Crystal & Symmetry & Theory & Remark & Predicted band gap [eV] \\
\hline
hexagonal Ba$_7$SrMo$_{12}$O$_{32}$ (barium strontium molybdenum oxide) & P6$_3$mc & ML-HSE06 hybrid DFT & - & 2.13 \\
monoclinic Rb$_2$Si$_2$Se$_4$S & Cm & ML-HSE06 hybrid DFT & - & 3.37 \\
triclinic Ag$_6$Si$_2$O$_7$ & P$\bar{1}$ & ML-DD-r2SCANH with spin-orbit coupling & - & 2.21 \\
orthorhombic C$_6$H$_5$KN$_2$O$_2$S & P2$_1$2$_1$2$_1$ & ML-HSE06 hybrid DFT & - & 4.35 \\
monoclinic Fr$_4$U$_3$O$_8$(VO$_4$)$_2$ & P2$_1$/m & ML-HSE06 hybrid DFT & - & 3.79 \\
monoclinic Cs$_2$Al$_3$Cr$_3$S$_{10}$ (cesium aluminum chromium sulfide) & Cm & ML-HSE06 hybrid DFT & - & 2.59 \\
monoclinic UCdSnPbO$_8$ & Cm & ML-HSE06 hybrid DFT & - & 2.83 \\
rhombohedral Sr$_2$La$_2$MnW$_2$O$_{12}$ & R$\bar{3}$m & ML-HSE06 hybrid DFT & - & 2.45 \\
orthorhombic SrY$_2$Se$_4$ (strontium yttrium selenide) & Pnma & ML-HSE06 hybrid DFT & - & 2.23 \\
rhombohedral PtSi$_{64}$ (platinum silicide) & R$\bar{3}$m & ML-HSE06 hybrid DFT & - & 0.78 \\
tetragonal intermetallic Fe$_5$Cu$_4$Ni$_3$Rh$_2$ & P4/nmm & ML-HSE06 hybrid DFT & - & 0.00 \\
CaLu3AlSiO9 & P21/c & ML-HSE06 hybrid DFT & - & 5.88 \\
orthorhombic PbHgBaS$_4$ (lead mercury barium sulfide) & Pnma & ML-HSE06 hybrid DFT & - & 1.69 \\
Mg3Zr2Zn3S10 & Pmn21 & ML-HSE06 hybrid DFT & - & 1.78 \\
orthorhombic Te$_6$S$_3$O$_{20}$ & Pmn2$_1$ & ML-HSEsol & - & 4.57 \\
trigonal Hf$_4$Ta$_4$GaSe$_{15}$ (hafnium tantalum gallium selenide) & P3m1 & ML-HSE06 hybrid DFT & - & 0.00 \\
orthorhombic C$_{12}$H$_9$GdN$_2$S$_8$ & Pmm2 & ML-HSE06 hybrid DFT & - & 2.34 \\
monoclinic CaMg$_3$Fe$_2$H$_8$ (calcium magnesium iron hydride) & P2$_1$ & ML-HSE06 hybrid DFT & - & 2.25 \\
rhombohedral HfPa$_2$Ta$_4$Ge$_2$O$_{21}$ & R3m & ML-HSE06 hybrid DFT & - & 4.71 \\
PrHo3S6 & P21/m & ML-HSE06 hybrid DFT & 4f levels left out & 1.81 \\
monoclinic LaHfTeO$_6$ & P2$_1$/m & ML-HSE06 hybrid DFT & - & 1.05 \\
tetragonal MgHgZn$_2$S$_4$ (magnesium mercury zinc sulfide) & I$\bar{4}$2m & ML-G0W0 with spin-orbit coupling & - & 3.01 \\
Mg24Zr2Ti6RuN28 & Cc & ML-GW (G0W0@r2SCAN) & - & 1.57 \\
monoclinic NaNb(PO$_4$)$_2$ & C2/m & ML-DD-r2SCANH with spin-orbit coupling & - & 5.79 \\
Y2Fe5GeB2 & P4/mbm & ML-HSE06 hybrid DFT & - & 0.00 \\
triclinic Li$_2$(UO$_2$)$_3$(P$_2$O$_7$)$_2$ & P$\bar{1}$ & ML-HSE06 hybrid DFT & - & 4.28 \\
GaOF & Pmmn & ML-GW (G0W0@r2SCAN) & - & 6.16 \\
orthorhombic SnNb$_2$O$_7$ (tin niobium oxide) & Pnna & ML-evGW0 & - & 4.68 \\
triclinic Cs$_2$K$_4$Na$_2$BiSb$_3$O$_{10}$ & P$\bar{1}$ & ML-HSE06 hybrid DFT & - & 3.41 \\
rhombohedral Tl$_4$La$_3$NdO$_8$ (thallium lanthanum neodymium oxide) & R$\bar{3}$m & ML-HSE06 hybrid DFT & 4f levels left out & 2.68 \\
YGa3O6 & P42/nmc & ML-HSE06 hybrid DFT & - & 4.52 \\
tetragonal K$_2$USiO$_6$ & I4$_1$/acd & ML-HSE06 hybrid DFT & - & 4.11 \\